formula	symmetry	method	remark	result
SiPt<sub>2</sub>Cu	No. 123	ML-DFT (r2SCAN)	-	E<sub>form</sub> -0.42 eV per atom
ZnO/Al<sub>0.8125</sub>In<sub>0.1875</sub>N heterojunction on ZnO(10−10)	-	ML-HSE06 with spin–orbit coupling	this method failed a lab check	ΔE<sub>c</sub> (second layer relative to the first layer) 0.62 eV